Estimated by a model fitted to DFT

Within ML-estimated r2SCAN, chromium migration by the interstitial mechanism in YOF in R-3m (rhombohedral, charge +3) is found to have a rate-limiting migration barrier of 2.12 eV.
Within estimated HSE06, C on Ga's site next to Se on P's site in zinc-blende GaP in F-43m is found to have an energy released by the reaction C_Ga(-1) + Se_P(+1) → C_Ga–Se_P(0) of 1.31 eV.